Estimates, from a fitted model

For each compound: ML-estimated bulk modulus K [GPa]; ML-estimated indentation hardness [GPa]; ML-estimated shear modulus [GPa]; ML-estimated thermal conductivity [W/(m K)]; ML-estimated Debye temperature [K]
OsMn2 217, 9, 120, 18.9, 407
Al3Cs5Sb4 16.4, 1.3, 8, 1.14, 132
Nb11.55Ni1.45 188, 5.2, 55, 23.4, 308
Pd2N0.94O0.06 195, 5.2, 44, 12.2, 264
TiSCl 25.3, 2.6, 21, 3.43, 263
Na2ZnF4 52, 1.7, 24, 2.57, 383
Co2Cl6 23.1, 1.8, 14, 1.89, 228
Ba0.7Mn0.3O 75, 4.2, 36, 1.59, 295
Yb3Na2Ba3C12O25 52, 4.3, 24, 2.39, 334
Sn5Hf3Eu4O22 168, 12, 80, 3.73, 440
CuTlO2 64, 3.0, 21, 3.32, 208
SiGe4Al4 73, 4.6, 41, 4.58, 375
CdIn2O0.04S3.96 79, 2.4, 24, 2.82, 240
Pr6Si2S6O31 87, 4.8, 38, 1.73, 414
CuMgGe 85, 5.2, 42, 60, 364
GeGa2 63, 3.8, 31, 36.3, 288
Fe1.2Ti1.8O4 159, 8, 57, 3.74, 533
Ag2La3Rb3Se7 30.7, 1.4, 16, 0.70, 179
Ca4C6WO16 60, 3.2, 24, 2.29, 383
SrH2SO5 47.3, 1.9, 20, 1.35, 361
Sc2SrSi2O8 116, 9, 62, 3.01, 582
FeSbS4 41.0, 2.4, 26, 3.17, 281
NiIr3 306, 2.4, 160, 72, 383
Cs6Al5As7 22.7, 2.1, 12, 1.50, 172